ML-DFT (r2SCAN) predicts that amorphous HfO$_2$ covered by largely disordered Al$_3$Hf (remark: a learned potential made the glass) has an unrelaxed interfacial separation energy per unit area of 2.32 J/m^2.
ML-DFT (r2SCAN) gives amorphous HfSiO$_4$ covered by Ir$_3$Ti, with 4.5 interfacial O atoms per nm² (remark: a learned potential made the glass) an unrelaxed interfacial separation energy per unit area of 1.91 J/m^2.
ML-DFT (r2SCAN) gives amorphous Al$_2$O$_3$ covered by Co$_3$Mo (remark: a learned potential made the glass) an unrelaxed interfacial separation energy per unit area of 1.79 J/m^2.
ML-DFT (r2SCAN) predicts that Cu3Ca on amorphous ZrO2 (remark: a learned potential made the glass) has an unrelaxed interfacial separation energy per unit area of 2.41 J/m^2.
ML-DFT (r2SCAN) predicts that amorphous SiO$_2$ covered by Zr$_3$Nb (remark: a learned potential made the glass) has an unrelaxed interfacial separation energy per unit area of 3.11 J/m^2.
ML-DFT (r2SCAN) predicts that amorphous HfSiO$_4$ covered by Ba$_3$Ta (remark: a learned potential made the glass) has an unrelaxed interfacial separation energy per unit area of 2.58 J/m^2.
ML-DFT (r2SCAN) gives amorphous ZrO$_2$ covered by Si$_3$Au (remark: a learned potential made the glass) an unrelaxed interfacial separation energy per unit area of 2.08 J/m^2.
ML-DFT (r2SCAN) gives amorphous ZrO$_2$ covered by largely disordered Zn$_3$Pt (remark: a learned potential made the glass) an unrelaxed interfacial separation energy per unit area of 1.34 J/m^2.
ML-DFT (r2SCAN) predicts that amorphous ZrO$_2$ covered by largely disordered TaY (remark: a learned potential made the glass) has an unrelaxed interfacial separation energy per unit area of 4.81 J/m^2.
ML-DFT (r2SCAN) gives amorphous Al$_2$O$_3$ covered by AuLu (remark: a learned potential made the glass) an unrelaxed interfacial separation energy per unit area of 2.63 J/m^2.
ML-DFT (r2SCAN) gives GaNi on amorphous HfO2 (remark: a learned potential made the glass) an unrelaxed interfacial separation energy per unit area of 0.96 J/m^2.
ML-DFT (r2SCAN) gives amorphous HfO$_2$ covered by largely disordered AlAu (remark: a learned potential made the glass) an unrelaxed interfacial separation energy per unit area of 2.27 J/m^2.